Estimates, from a fitted model

For each compound: ML-estimated specific resistance [μΩ cm]; ML-estimated formation enthalpy [eV per atom]; ML-estimated highest optical phonon frequency [cm⁻¹]
LuPd2In: 25.0 -0.86 179
Eu0.3Al0.7AuSn [No. 194]: 56 -0.47 247
CsIr2P2 [No. 139]: 79 -0.73 451
MnSn: 130 -0.09 220
BeHg2: 26.3 0.07 351
CePtNb3: 81 -0.41 237
Sm2In5Cr4 [No. 107]: 84 -0.22 223
Al4Ni3: 11.3 -0.59 375
TiHfAlC: 27.2 -0.76 628
CaIn5: 28.2 -0.28 164
Li2Zr3CdSn4: 68 -0.52 322
CeIn4Ge12: 61 -0.12 220
ErCdPt: 35.0 -0.87 185
BaFe0.78Co1.22As2: 108 -0.64 284
Li2InCd: 11.2 -0.30 311
CrSi3B3: 49.9 -0.22 785
Li3ErZn5: 23.5 -0.28 339
Zr3N2: 66 -1.63 529
Ho(FeSi)2: 90 -0.61 427
Tb5As3: 177 -1.36 204
Co1.44Pt0.56: 11.5 -0.10 253
Ce2.5Ba0.5Bi4Pt3: 296 -0.94 172
GdAu3Si: 48.4 -0.60 305